## amorphous Ge14As12Se74
an ML model of a learned potential results
mass density ρm: 4.04 g/cm3

## melt-quenched amorphous 28.3Al2O3·56.6TiO2·9.7La2O3·5.5SiO2
an ML model of a learned potential results
mass density ρm: 4.16 g/cm3

## melt-quenched amorphous Ga7Si3Se21S69
an ML model of a learned potential results
mass density ρm: 2.58 g/cm3

## amorphous Al63La19Mg13Si5 oxide
an ML model of a learned potential results
mass density ρm: 3.73 g/cm3

## melt-quenched amorphous 39.6Ga2O3·36MgO·20.1SiO2·4.3Sc2O3
an ML model of a learned potential results
mass density ρm: 3.66 g/cm3

## melt-quenched amorphous Si0.57Mg0.32La0.11O0.829N0.53
an ML model of a learned potential results
mass density ρm: 3.36 g/cm3

## melt-quenched amorphous La0.46Si0.39Ta0.15O1.061N0.523
an ML model of a learned potential results
mass density ρm: 5.55 g/cm3

## melt-quenched amorphous Si16Sb46Te7Se31
an ML model of a learned potential results
mass density ρm: 4.86 g/cm3

## melt-quenched amorphous Ga9Si13As12Te66
an ML model of a learned potential results
mass density ρm: 4.95 g/cm3

## melt-quenched amorphous Te0.77Y0.14Al0.09O1.022N0.575
an ML model of a learned potential results
mass density ρm: 4.75 g/cm3

## amorphous As19Si8Te58Se15
an ML model of a learned potential results
mass density ρm: 5.00 g/cm3

## melt-quenched amorphous Ti0.64Si0.36O1.286N0.476
an ML model of a learned potential results
mass density ρm: 3.69 g/cm3

## melt-quenched amorphous 50.4Sc2O3·23.5Ta2O5·26.1SiO2
an ML model of a learned potential results
mass density ρm: 4.89 g/cm3

## melt-quenched amorphous Si0.81Mg0.19O1.061N0.499
an ML model of a learned potential results
mass density ρm: 2.63 g/cm3

## melt-quenched amorphous Ga2Si7Te89Se2
an ML model of a learned potential results
mass density ρm: 5.47 g/cm3

## amorphous Y49Si42V9 oxynitride with 26% N
an ML model of a learned potential results
mass density ρm: 4.17 g/cm3

## amorphous As17Si10S73
an ML model of a learned potential results
mass density ρm: 2.24 g/cm3

## melt-quenched amorphous Si0.81Y0.19O1.582N0.216
an ML model of a learned potential results
mass density ρm: 2.88 g/cm3

## amorphous Al90La10 oxynitride with 28% N
an ML model of a learned potential results
mass density ρm: 3.51 g/cm3

## melt-quenched amorphous 90.1SiO2·9.9Ta2O5
an ML model of a learned potential results
mass density ρm: 3.07 g/cm3

## melt-quenched amorphous Ga9As5Sb22Te27Se37
an ML model of a learned potential results
mass density ρm: 5.31 g/cm3

## amorphous Si74Sc15Mn11 oxynitride with 29% N
an ML model of a learned potential results
mass density ρm: 2.90 g/cm3

## melt-quenched amorphous Ga5As30Se28S37
an ML model of a learned potential results
mass density ρm: 3.56 g/cm3

## melt-quenched amorphous 61.7SiO2·24.2Y2O3·10.1Ta2O5·4TiO2
an ML model of a learned potential results
mass density ρm: 4.27 g/cm3